Rough figures, taken from calculations and perturbed at random

## monoclinic HfO$_2$ (space group P2$_1$/c), carbon–indium complex ($\mathrm{C_{O}}$–$\mathrm{In_{Hf}}$)
approximate HSE06 hybrid DFT results
remark: the host may rearrange around C_O–In_Hf(+2)
pairing energy (energy released on pairing) for E$_F$ = E$_v$ + E$_g$/2: 1.13 eV